Neural-network predictions for materials that may not exist (not first-principles results).

With ML-r²SCAN+rVV10, we obtain for monoclinic BiPtIrO$_6$ (space group Pc) a largest atomic magnetic moment of 0.49 μB.

Calculations on tetragonal Pt$_5$SiSb (space group P4/mmm) with ML-DFT (r2SCAN) yield an elastic tensor component C$_{13}$ of 171 GPa.

Calculations on monoclinic Rb$_9$Np$_2$Ag$_{12}$Br$_{28}$F$_8$ (space group Pm) with ML-r²SCAN+rVV10 yield a spin polarization at the Fermi level of 67 %.

With ML-DFT (r2SCAN), we obtain for tetragonal NdPdCuSb$_2$ (space group P4/nmm) a −ε$_1$/ε$_2$ at 633 nm of 0.02.